Estimated by a model fitted to DFT

formula & space group & case & method & remark & result \\
\hline
monoclinic HfO2 & P21/c & B on Hf's site next to a vacancy of O & ML-HSE06 & shallow levels aren't counted & transition level above valence band (+2/+1) 0.63 eV \\
sapphire (aluminium oxide) & - & pair made of Be at the Al position and Na at the Al position & estimated HSE06 & shallow levels aren't counted & transition level above valence band (-1/-2) 1.92 eV \\